Approximate values from a learned model for known or invented materials:

- NaNb amorphous alloy (atomic ratio Na:Nb = 57:43, 3.126 g/cc): ML-r2SCAN+rVV10 (remark: a learned potential made the glass) ΔEf 0.36 eV per atom
- a-FeSiB (atomic ratio Fe:Si:B = 45:34:21): ML-r²SCAN (remark: a learned potential made the glass) ΔEf 0.00 eV per atom
- amorphous Zn75W16Ge9 oxide: ML-r2SCAN+rVV10 (remark: a learned potential made the glass) ΔEf -1.78 eV per atom
- a-Nb17.7Hf7.8Ta2.7Ti1.8O70.1: ML-r2SCAN+rVV10 (remark: a learned potential made the glass) ΔEf -3.09 eV per atom